Values estimated by a neural network for possibly hypothetical materials (not calculations):

compound; symmetry; case; method; remark; result
hexagonal RbAs4O6I; P6/mmm; -; ML-r²SCAN; -; largest phonon band gap 153 cm⁻¹
monoclinic Cs3Ac2NpSe6; C2/m; -; ML-r2SCAN+rVV10; -; formation energy with SOC -1.99 eV/atom
AlInN2(010) [wurtzite (10-10)]/orthorhombic SrZrO3(010) interface, coincidence cell 2; -; -; ML-r2SCAN+rVV10 with HSE06 band edges; -; CBM of AlInN2 relative to SrZrO3 -1.60 eV
orthorhombic ordered Sr0.4Ca0.6MgSb2; Cmm2; -; ML-r2SCAN+rVV10; -; interband ε_2 at 2 eV 5.34
PdAl2GeN4; Amm2; at 300 K; ML-r²SCAN; -; heat-capacity-weighted anharmonic phonon linewidth as a percentage of frequency 0.44
Ba4SrGe5O15; R-3m; -; ML-r²SCAN; -; stiffness coefficient c13 60 GPa
Na2CuCl3; Imm2; -; ML-r²SCAN; -; m_e* (DOS) 0.45 mₑ
Al7GaBi24O48; Cmce; -; ML-r²SCAN; -; ΔE(VB1–VB2) 0.001 eV
monoclinic Ac6ZrAs2S3; C2/m; -; ML-r2SCAN+rVV10; -; average sound velocity 2.43 km/s
monoclinic Mg4CuAg; C2/c; -; ML-r²SCAN; -; bare intraband plasma frequency ħω_p 6.02 eV
orthorhombic Sc4TeBr6; Pbam; -; ML-r2SCAN+rVV10; -; volume per atom 28.1 A^3/atom
Ar(111) covered by Cr2AlC(0001); -; -; ML-r2SCAN+rVV10 with HSE06 band edges; this method failed a lab check; p-type SBH 6.48 eV
triclinic Ti3Sn2Ru2Rh4; P-1; -; ML-r²SCAN; -; interband ε_2 at 5 eV 10.3
AgTiNbO5; P21/m; -; ML-r²SCAN; -; electron-polaron binding energy E_b 220 meV
orthorhombic C24H31KN4O16; P21212; -; ML-r2SCAN+rVV10 shifted to the HSE06 gap; -; Δn(589 nm) 0.236
tetragonal CaCdTe2; P-421m; -; ML-r2SCAN+rVV10 shifted to the HSE06 gap; -; α_dir(589 nm) 0.8 per μm